Estimated by a model fitted to DFT

| compound | system | method | result |
|---|---|---|---|
| 4H-SiC | H occupying one C site directly beside substitutional Cl on the C site | ML-estimated HSE06 | binding energy in the neutral charge state 3.88 eV |
| monoclinic HfO2 | nearest-neighbor pair of Ti in place of one Hf atom and Ag substituting for Hf | surrogate HSE06 | binding energy (positive if they attract) (Ag_Hf(-3) + Ti_Hf(0) → Ag_Hf–Ti_Hf(-3)) 0.42 eV |